According to ML-r²SCAN, trigonal Hf₃IrSn₂ in P3̄m1 has an estimated energy gap of 0.00 eV. At the ML-r2SCANh level, orthorhombic As₈O₃₂SnSr₃Zr₄ in Fdd2 shows an estimated energy gap of 4.99 eV.